# A fitted model's guesses for possibly hypothetical materials (not calculations)

ML-DFT (r2SCAN) predicts that tetragonal boron trioxide (B2O3) [#109] has a r2SCAN-calculated ε_inf of 2.49. ML-r2SCAN+rVV10 predicts that P-4m2 Ga2AsP(112) [zincblende (110)] on Fd-3m Si(110) (remark: this method failed a lab check) has a work of interfacial separation of 2.66 J/m². an ML model of a learned potential predicts that amorphous SiSbTeSe (atomic ratio Si:Sb:Te:Se = 18:30:43:9) has a ρ_mass of 4.98 g/cm³. ML-r2SCAN with HSE06 band edges predicts that the MgCu2/3C-SiC(001) metal-semiconductor junction (remark: this method failed a lab check) has an electron barrier height of 0.53 eV. ML-r2SCAN+rVV10 predicts that tetragonal Ag2LiSrRbCl6 [#111] has an electron band mass of 0.45 m₀. ML-r2SCAN+rVV10 with HSE06 band edges gives the TiN(110)/single-layer TiS3 contact (remark: this method failed a lab check) an electron barrier height of 0.16 eV. ML-r2SCAN and HSE06 predicts that triclinic Ag8CdK7Fr14F46 [#2] has an electronic dielectric constant of 2.58. ML-r2SCAN+rVV10 with HSE06 band edges gives rock-salt NbN(100) on a cubic CdS(110) substrate (remark: this method failed a lab check) an electron barrier height of 0.14 eV. ML-DFT (r2SCAN) predicts that tetragonal TaNb6Co8P12Pd4Au2 [#99] has a predicted energy band gap of 0.00 eV. ML-DD-RSH-CAM predicts that a substitutional Ni impurity at the Li site in chalcopyrite lithium aluminum telluride (remark: further charges may be stable) has an E(1+/0) - E_VBM of 1.83 eV. an ML model of a dielectric-dependent hybrid with spin–orbit coupling predicts that the YGaO3/PbSnxTi1−xO3 (x = 0.75) heterojunction, coherently strained to (001)-oriented SrTiO3 (remark: this method failed a lab check) has an Ev(first layer) - Ev(second layer) of -0.89 eV. ML-r2SCAN and HSE06 predicts that rhombohedral PdNiCu2F12 [#148] has an electronic dielectric constant of 4.77. ML-r2SCAN+rVV10 with HSE06 band edges predicts that the Ag(100)/single-layer WSSe (S side down) contact (remark: this method failed a lab check) has an electron barrier height of 0.39 eV. ML-r2SCAN+rVV10 predicts that Fm-3m Pt(111) on Fm-3m Au(100), fit 2 (remark: this method failed a lab check) has a work of interfacial separation of 3.16 J/m². ML-HSE06 with spin–orbit coupling predicts that the ZnxCd1−xS (x = 0.6875)/AlAs1−xPx (x = 0.75) heterojunction, coherently strained to (001)-oriented Ge (remark: this method failed a lab check) has an Ec(second layer) - Ec(first layer) of 0.00 eV. ML-DFT (r2SCAN) gives rhombohedral InZnAsS [#160] (300 K) a monoisotopic lattice thermal conductivity of 8.6 W m⁻¹ K⁻¹.